Estimates for ideal, clean interfaces

* hexagonal Nb3Se4(10-10)/orthorhombic Pd3B(110): ML-predicted r2SCAN+rVV10 work of separation 1.7 J/m²
* hexagonal NbSi2(0001)/cubic Co2MnSn(110): ML-predicted r2SCAN+rVV10 work of separation 3.7 J/m²
* hexagonal YCo5(0001)/cubic Au(100): ML-predicted r2SCAN+rVV10 work of separation 3.3 J/m²
* cubic TmAu(110)/hexagonal LaZn5(11-21): ML-predicted r2SCAN+rVV10 work of separation 2.3 J/m²
* cubic TbMg(110)/hexagonal CoSn(20-21): ML-predicted r2SCAN+rVV10 work of separation 2.3 J/m²
* Pm-3m MgPd(110) on Pn-3m Cu2O(110): ML-predicted r2SCAN+rVV10 (remark: this method failed a lab check: work of separation) work of separation 2.3 J/m²
* cubic TiW(110) [bcc (110)]/monoclinic Pt5Se4(001): ML-predicted r2SCAN+rVV10 work of separation 3.7 J/m²
* Pa-3 PdAs2(110) on Fm-3m Au(100): ML-predicted r2SCAN+rVV10 work of separation 1.8 J/m²
* orthorhombic NiSi(001)/tetragonal Mo2N(101): ML-predicted r2SCAN+rVV10 work of separation 4.5 J/m²
* TiN(001) on YF3(001) (β-YF3 structure): ML-predicted r2SCAN+rVV10 (remark: this method failed a lab check: a work of adhesion's change between two substrates) work of separation 1 J/m²
* hexagonal ZrTe(10-10)/hexagonal LaZn5(0001): ML-predicted r2SCAN+rVV10 work of separation 1 J/m²
* tetragonal W2B(211)/cubic Na(110): ML-predicted r2SCAN+rVV10 work of separation 1.5 J/m²
* Pb(001) deposited on Sr-terminated cubic perovskite-structured SrVO3(001): ML-predicted r2SCAN+rVV10 (remark: this method has passed no lab check, and failed one on pairs that react) work of separation 0.6 J/m²
* C2/m CuAl(001) on P4/mmm CoPt(001): ML-predicted r2SCAN+rVV10 work of separation 4 J/m²
* NiAl(110) deposited on antifluorite-structured Li2O(111): ML-predicted r2SCAN+rVV10 (remark: this method failed a lab check: a work of adhesion's change between two substrates) work of separation 0.6 J/m²
* trigonal Ti3O(10-10)/cubic Ge(111): ML-predicted r2SCAN+rVV10 (remark: this method failed a lab check: work of separation) work of separation 3 J/m²